{"formula": "SrMnHf2Te6", "sg": "P-1, no. 2", "xc": "ML-HSE06 hybrid DFT", "predicted energy gap [eV]": 0.93}
{"formula": "Zr2P3NO13", "sg": "Cc", "xc": "ML-HSE06 hybrid DFT", "predicted energy gap [eV]": 3.63}